Machine-learning estimates, not calculations

monoclinic hafnium dioxide (space group P2_1/c, no. 14), In–Y complex (InHf–YHf) | estimated HSE06 | complex binding energy (energy released on pairing) for Fermi level at the host's own trapped hole's level 0.85 eV
4H-carborundum, Mn–H complex (Mn_Si–H_i) | ML-HSE06 | complex binding energy (energy released on pairing) for Fermi energy at the conduction band edge 0.18 eV
m-zirconium oxide, Hf–W complex (HfZr–WZr) | estimated HSE06 | complex binding energy (energy released on pairing) for neutral pair from neutral constituents 0.02 eV
quartz-type germanium oxide, S–Be complex (S_O–Be_i) | ML-HSE06 | complex binding energy (energy released on pairing) for S_O[0] + Be_i[2+] → (S_O-Be_i)[2+] 0.06 eV